Crystal, Symmetry, System, Method, Result
GaSbO4, Cmmm, (131) surface, ML-r²SCAN, meta-GGA (r2SCAN) adsorption energy for *N 2.3 eV
RbGdTe4(221) surface, "P4/nbm, #125", from the bulk band edges, ML-HSE06, ionization potential 4.1 eV